Estimated by a model fitted to DFT

Within ML-estimated r2SCAN+rVV10, Rh(111) deposited on WSi$_2$(001) is found to have a work of separation of 5.24 J m⁻².

Within ML-estimated r2SCAN+rVV10, V$_3$Sb(111) deposited on Os(0001) is found to have a work of separation of 5.42 J m⁻².